rhombohedral AsS6Y6(02-21) (R-3, no. 148) / ML-r²SCAN / work function: 2.8 eV